README: all listed values are machine-learned estimates of what the stated method would give and should not be cited as calculations or measurements. Some random noise has been added.

The pairing energy (isolated defects minus complex) for neutral defects obtained with surrogate HSE06 for Te replacing O neighboring Ge replacing Cu in cuprite cuprous oxide is about 0.0 eV.
Method: surrogate HSE06; property: E_b (> 0 is attractive) for neutral pair from neutral constituents; structure: a complex of a Sb atom occupying an O lattice site and H at an interstitial site in fluorite ceria; value: 1.7 eV.
For interstitial Cu next to interstitial Mo in bixbyite In2O3 (Ia-3), surrogate HSE06 gives the binding energy (positive if they attract) (between neutral defects) as about 0.0 eV.
Surrogate HSE06 puts the binding energy E_b (neutral defects, energy released on pairing) for Li substituting for Y paired with a Hf interstitial defect in C-type Y2O3 at 8.1 eV.
